Compound  Symmetry  Case  Theory  Remark  Result
Ga0.625Al0.375As–AlSb0.125P0.875 heterointerface, strained to In0.1875Ga0.8125P (001)  -  -  ML-HSE06+SOC  this method failed a lab check  barrier height for electrons going from Al0.375Ga0.625As to AlP0.875Sb0.125 -0.6 eV
InAl2As3  #9  Sn incorporated on the In sublattice  ML-r2SCAN+rVV10 with HSE06 band edges  further charges may be stable  trap level Et − Ev (0/-) 1.9 eV